Estimated by a model fitted to DFT

The Mn interstitial in the first coordination shell of the Cr_i defect in 4H-SiC was studied in surrogate HSE06, where its binding energy (positive if they attract) (Cr_i(+1) + Mn_i(+2) → Cr_i–Mn_i(+3)) equals 0.11 eV.
Diffusing N interstitials carrying total charge +3 in HfO2 (P21/c) (monoclinic) was studied in ML-estimated HSE06, where its kinetic barrier to long-range diffusion equals 1.9 eV.
Hf in place of one Ga atom next to S on the N site in wurtzite GaN was studied in estimated HSE06, where its energy gain upon Hf_Ga(+1) + S_N(+1) → Hf_Ga–S_N(+2) equals -0.75 eV.
The Te_O-V_O complex in θ-Al2O3 was studied in ML-estimated HSE06, where its energy gain upon Te_O(0) + v_O(0) → Te_O–v_O(0) equals 0.88 eV.
Within surrogate HSE06, an interstitial Na atom in the first coordination shell of the Li_i defect in silicon is found to have a binding energy for all-neutral constituents of 0 eV.